Values estimated by a neural network

Compound	Symmetry	Case	Theory	Result
GdCo12B6(0001)	No. 166	-	ML-r2SCAN meta-GGA	adsorption energy of Cl by r2SCAN -2.14 eV
Zr4Cu2N(1 0 0)	No. 227	-	ML-r2SCAN meta-GGA	adsorption energy of F by r2SCAN -3.05 eV
PaUOs4(2 1 1)	No. 216	-	ML-BEEF-vdW, on RPBE's structures	adsorption energy of H by BEEF-vdW -0.66 eV
Ni9Rh2O13(1 0 0)	No. 12	-	ML-r2SCAN meta-GGA	adsorption energy of H by r2SCAN -1.09 eV
Pd2O3(0 0 1)	No. 59	-	an ML model of the study of adsorption in HSE06+D4 (starting from r²SCAN+rVV10's structures)	adsorption energy of H by HSE06+D4 -1.79 eV
Lu2ZrO5	Cmcm	(110) surface	an ML model of the study of adsorption in HSE06+D4 (starting from r²SCAN's structures)	adsorption energy of F by HSE06+D4 1.08 eV
IrPd4Al3(1 1 4)	No. 139	-	an ML model of the study of adsorption in HSE06+D4 (starting from r²SCAN's structures)	adsorption energy of S by HSE06+D4 -1.79 eV
TiNb3In(3 1 -2)	No. 12	-	an ML model of the study of adsorption in HSE06+D4 (starting from r²SCAN's structures)	adsorption energy of H by HSE06+D4 -1.35 eV
Ti2PdSn(1 1 2)	No. 44	-	ML-r2SCAN meta-GGA	adsorption energy of C by r2SCAN 1.21 eV
IrSn4	Ccce	(130) surface	an ML model of the study of adsorption in HSE06+D4 (starting from r²SCAN's structures)	adsorption energy of N by HSE06+D4 1.02 eV
Y2AlGe(0 1 3)	No. 38	-	ML-r2SCAN meta-GGA	adsorption energy of O by r2SCAN -2.82 eV
ZnPdIr(1 2 1)	No. 74	-	an ML model of the study of adsorption in HSE06 (starting from r²SCAN's structures)	adsorption energy of COOH by HSE06 -1.33 eV